Estimates, from a fitted model

# ML-estimated volume per atom V₀ [Å³]; ML-estimated Debye characteristic temperature [K]; ML-estimated enthalpy of formation from the elements [eV/atom]
LuSe6Te2Tl 28 158 -0.57
Cl3GdHf6Nd6O30 14.3 370 -3.2
Br5K3Zn 33 150 -1.8
Ca2CeGe2 27 273 -0.77
B2H3O6Sc3 (space group C2/c) 10.5 557 -2.6
Bi2Cl12K4Zn 29 175 -1.6
Ca2InNbS6 (space group P21/c) 21 315 -1.5
GeIr3 14.1 276 -0.18
WN0.9016As0.0784 10.8 441 -0.27
CoO10P2Zr2 12.2 524 -2.9
Ba3O12Pr2SrTa2 15.6 357 -3.4
ClHoMnO6Se2 15.7 290 -1.9
H2PdC10O4F12 12.4 202 -1.1
FeH6C2O4F2 9.4 376 -1.1
MnH6C2SePd6 10.8 257 -0.13
Ag2K3S10Te5 28 169 -0.38
ZnH10IrC3O2 9.3 291 -0.47
CaNi2As2O8 12.0 448 -1.8
Ni0.13Zn0.87O 11.7 424 -1.7
OSb2Sr4 30 243 -1.7
KZn4N3O9 13.5 297 -1.0
HO5SeTb 12.2 364 -2.0
AgV0.57Sn1.43Se4 24 175 -0.45
GdO3 12.4 358 -2.5